All results below come from a machine-learned surrogate that estimates what the named method would give; none is a calculation or measurement. Some random noise has been added.

The entry for the defect in Si made by adding the iron interstitial to a cluster of one S substituted next to a vacancy records the ML-HSE06 interstitial binding energy (relative to the existing neutral cluster and a distant neutral interstitial, positive if bound) as 3.44 eV.
ML-r2SCAN+rVV10 | the Re (0001)-on-AlN (11-20) (wurtzite structure) interface carrying a sheet density of 5.0e14 fluorine atoms per cm² (remark: this method failed its lab check) | relaxed work of adhesion | 2.2 J m-2
The entry for Bi on Si's site next to Y on Si's site in zinc-blende SiGe (F-43m, an ordered alloy) records the ML-HSE06 binding energy (positive if they attract) (between neutral defects) as 1.5 eV.
The table lists the ML-HSE06 binding energy of the complex (positive means attraction) for neutral pair from neutral constituents for the Pd_i–Bi_Si pair in zinc-blende Si0.5Ge0.5 (an ordered alloy) as 0.2 eV.
For CaO (001) (rock salt structure) coated with Cu (111), with hydrogen at a coverage of 3/4 ML at the boundary (remark: this method failed a lab check: a work of adhesion's change between two substrates), the ML-r2SCAN+rVV10 work of separation (relaxed separated slabs minus the joined interface, per unit area, with the impurity on its preferred side) is 0.95 J m-2.
This section concerns a vacancy of Al next to Re on La's site in rhombohedral LaAlO3 (R-3c), whose binding energy of the complex (neutral pair from neutral constituents, positive if bound) in ML-HSE06 is 2.5 eV.
Modelling a complex of carbon on the W sublattice and sulfur substituting for Se at nearest-neighbour separation in 1L-WSe2 with ML-HSE06, one finds that the pair binding energy (energy of the isolated neutral defects minus that of the neutral pair) is about 0.5 eV.
Entry for interstitial palladium located at the Si (100)/amorphous Y0.8Al0.2O1.5 boundary (remark: an idealized interface; a learned potential made the glass): ML-r²SCAN minimum segregation energy (interface minus semiconductor interior, at the most favourable site) = -1.1 eV.
The ML-HSE06 result for the binding energy (positive if they attract) (between neutral defects) of As on Te's site next to interstitial Ni in ZnTe (F-43m) is 1.7 eV.
Property: segregation energy per atom (most stable interface position minus a position inside the semiconductor); system: substitutional antimony on the Si site at the plane of contact between amorphous In0.9P0.1O1.6 and Si (100) (remark: an idealized interface; a learned potential made the glass); ML-r²SCAN value: -0.51 eV.
If ML-r2SCAN+rVV10 is used for Pt (111) bonded to CeO2 (111) (fluorite structure) with phosphorus impurities at 1.3e15 cm⁻² in between (remark: this method failed a lab check: a work of adhesion's change between two substrates), the resulting separation energy per unit area (after relaxation, impurity kept on the side that minimizes the energy) is about 1.03 J m-2.
ML-r²SCAN | substitutional boron on the Si site at an interface site in the amorphous Si0.7Ge0.3O2/Si (100) stack (remark: an idealized interface; a learned potential made the glass) | solute segregation energy (energy with the dopant at its preferred interface site less that with it in the semiconductor) | about -0.5 eV
The short answer is that the ML-r2SCAN+rVV10 relaxed separation work (lower of the values for leaving the impurity on the film or on the substrate) for WO3 (010) (monoclinic tungsten trioxide structure) covered first with 10.8 sulfur atoms per square nanometre and then with Rh (111) (remark: this method failed a lab check: a work of adhesion's change between two substrates) is 0.44 J m-2.
